Surrogate-model predictions

ML-predicted r2SCAN+rVV10 run on Pm-3m VRh3(100)/P4/mmm CoPt(100) stack finished: work of interfacial separation = 5.31 J/m^2
ML-predicted r2SCAN+rVV10 run on P-3m1 MgBe2N2(0001)/P-3m1 SrMg2As2(0001) stack finished: work of interfacial separation = 0.57 J/m^2
ML-predicted r2SCAN+rVV10 run on P6/mmm TaB2(0001) on P6/mmm CoSn(20-21) finished: work of interfacial separation = 4.04 J/m^2
ML-predicted r2SCAN+rVV10 run on I4/mmm In(001)/Fddd RuGa2(111) stack (remark: this method failed a lab check: work of separation) finished: work of interfacial separation = 1.71 J/m^2
ML-predicted r2SCAN+rVV10 run on I4/mcm Mo2B(001)/Pm-3n Nb3Sn(100) stack finished: work of interfacial separation = 4.83 J/m^2
ML-predicted r2SCAN+rVV10 run on Pnma LaScO3(100)/P-4m2 HgCdTe2(100) [zincblende (110)] stack finished: work of interfacial separation = 0.49 J/m^2
ML-predicted r2SCAN+rVV10 run on P63/mmc Ti2GaN(10-11) on P-6m2 WC(10-11) finished: work of interfacial separation = 3.55 J/m^2
ML-predicted r2SCAN+rVV10 run on Im-3m Nb(110) on C2/m NbTe2(10-1) finished: work of interfacial separation = 1.87 J/m^2
ML-predicted r2SCAN+rVV10 run on P4/mmm MnIr(110) on R-3m Sr2NI(0001) (remark: this method failed a lab check: work of separation) finished: work of interfacial separation = 0.55 J/m^2
ML-predicted r2SCAN+rVV10 run on P63/mmc Os(0001) on P-6m2 LiPd(0001) finished: work of interfacial separation = 4.06 J/m^2
ML-predicted r2SCAN+rVV10 run on Fm-3m Pd(100)/P6/mmm HfB2(0001) stack finished: work of interfacial separation = 6.15 J/m^2
ML-predicted r2SCAN+rVV10 run on Fm-3m Co(100)/Fd-3m PrMg2(100) stack finished: work of interfacial separation = 3.09 J/m^2
ML-predicted r2SCAN+rVV10 run on Fd-3m HfMo2(100)/Fm-3m YH2(110) stack finished: work of interfacial separation = 3.1 J/m^2
ML-predicted r2SCAN+rVV10 run on P21/c MoO2(10-1)/R-3m RbSmS2(10-14) stack (remark: this method failed a lab check: work of separation) finished: work of interfacial separation = 0.61 J/m^2
ML-predicted r2SCAN+rVV10 run on interface between Nb(110) and Mn5Si3-type Ti5Si3(10−10) (remark: this method has passed no lab check, and failed one on pairs that react) finished: work of separation (WoS) = 4.13 J/m^2
ML-predicted r2SCAN+rVV10 run on Pm-3m LaPb3(111)/R3m Sb2TeSe2(0001) stack (remark: this method failed a lab check: work of separation) finished: work of interfacial separation = 0.54 J/m^2
ML-predicted r2SCAN+rVV10 run on Fm-3m VH2(111)/P63mc AlN(0001)B stack (remark: this method failed a lab check: work of separation) finished: work of interfacial separation = 3.13 J/m^2
ML-predicted r2SCAN+rVV10 run on Pmn21 Cu2CdGeS4(110)/P63mc ZnO(10-10) stack finished: work of interfacial separation = 0.63 J/m^2
ML-predicted r2SCAN+rVV10 run on Fm-3m Pb(111)/P212121 BaGeO3(001) stack (remark: this method failed a lab check: work of separation) finished: work of interfacial separation = 0.48 J/m^2
ML-predicted r2SCAN+rVV10 run on I-42d AgAlS2(110)/P-3m1 MgCl2(0001) stack finished: work of interfacial separation = 0.17 J/m^2
ML-predicted r2SCAN+rVV10 run on R-3m PtCoO2(11-20)/Fm-3m RbCl(100) stack (remark: this method failed a lab check: work of separation) finished: work of interfacial separation = 0.66 J/m^2
ML-predicted r2SCAN+rVV10 run on interface between Pd(001) and orthorhombic perovskite-type CaSnO3(001) (remark: this method failed a lab check: a work of adhesion's change between two substrates) finished: work of separation (WoS) = 1.59 J/m^2
ML-predicted r2SCAN+rVV10 run on Im-3m Cr(111)/P63mc CuI(10-10) stack (remark: this method failed a lab check: work of separation) finished: work of interfacial separation = 2.19 J/m^2
ML-predicted r2SCAN+rVV10 run on F-43m GaP(110)/P213 FeSi(110) stack finished: work of interfacial separation = 2.06 J/m^2